Surrogate-model predictions

compound & symmetry & case & method & remark & result \\
\hline
α-Al2O3 & - & extra, interstitial chromium atom beside a Be_i interstitial & ML-estimated HSE06 & - & defect-pair binding energy for Be_i(+2) + Cr_i(+2) → Be_i–Cr_i(+4) -1.06 eV \\
monoclinic HfO2 & P21/c & substitutional B on the Hf site next to the La_Hf substitutional defect & ML-HSE06 & - & binding energy (positive if they attract) (B_Hf(-2) + La_Hf(-1) → B_Hf–La_Hf(-3)) 0.25 eV \\
2H-AlN & - & V_Al defect in the first coordination shell of one Se atom in place of a host N atom & ML-HSE06 & shallow levels aren't counted & ε(+1/0) − E_V 1.7 eV \\
monoclinic ZrO2 & - & Ga-on-Zr substitution in the first coordination shell of Cu substituting for Zr & ML-estimated HSE06 & shallow levels aren't counted & location of ε(+1/0) above the valence band edge 0.5 eV \\
4H-SiC & P63mc & Ga_Si-Cl_i pair & ML-HSE06 & - & binding energy (positive if they attract) (between neutral defects) 3.75 eV \\
wurtzite GaN & - & Fe in place of one Ga atom beside Cu substituting for Ga & estimated HSE06 & - & binding energy (Fermi level at the conduction band's bottom) -0.37 eV \\
α-quartz SiO2 & - & nearest-neighbor pair of a Na atom at an interstitial site and substitutional Se on the O sublattice & estimated HSE06 & - & binding energy in the neutral charge state 0.51 eV \\
zircon-type HfSiO4 & - & nearest-neighbour configuration of Mg substituting for Hf and Ag on the Si sublattice & surrogate HSE06 & shallow levels aren't counted & -2/-3 charge-state transition energy above the VBM 2.15 eV \\
silicon & - & complex of interstitial H and a single Se atom replacing Si at nearest-neighbour separation & ML-estimated HSE06 & - & complex binding energy, Se_Si(+1) + H_i(-1) → Se_Si–H_i(0) 1.42 eV \\